Values estimated by a neural network.

We ran ML-r2SCAN meta-GGA on Y2Ag2NSi (space group P-6m2) and found that its Drude plasma frequency is 3.6 eV.
When the interface between Hf5Ge3 and AlAs(001) is calculated with ML-r2SCAN meta-GGA, the interfacial energy γ is 0.6 J/m2.
We ran ML-r2SCAN+rVV10 on monolayer SnO on Co(0001) and found that its rigid work of separation is 1.6 J/m2.
We ran ML-r2SCAN+rVV10 on Fm-3m Co2FeAl(111) on P42/mnm IrO2(100) (remark: this method failed a lab check) and found that its interface separation energy is 3.9 J/m2.
When NiSn3Sb3(111) (space group P2_1) is calculated with ML-r2SCAN meta-GGA, the E_vac − EF is 4.4 eV.
When BaZn2(SO3)2Br2 (space group R-3m) is calculated with ML-r2SCAN meta-GGA, the formation enthalpy is -1.7 eV/atom.
We ran ML-r2SCAN+rVV10 on glassy Sn0.45Zn0.41Mg0.14O1.45 (remark: a learned potential made the glass) and found that its density is 5.9 g cm⁻³.
When palladium in gold at 700 K is calculated with ML-r2SCAN meta-GGA, the free energy change per solute atom on segregation from the bulk to grain boundaries is -0.1 eV.
We ran ML-r2SCAN+rVV10 with HSE06 band edges on Pm-3m RbCaF3(110) on R-3m AgScO2(0001) and found that its Ev(film) - Ev(substrate) is -4.2 eV.
When Ba3O2Br (space group P2_1/m) is calculated with ML-r2SCAN meta-GGA, the Drude plasma frequency is 1.5 eV.
When monolayer InSe on CoSi2(110) is calculated with ML-r2SCAN+rVV10, the rigid work of separation is 0.6 J/m2.
When the K(110)–spinel-structured ZnGa2O4(001) interface is calculated with ML-r2SCAN+rVV10 (remark: this method failed a lab check), the work of interfacial separation per unit area is 0.9 J/m2.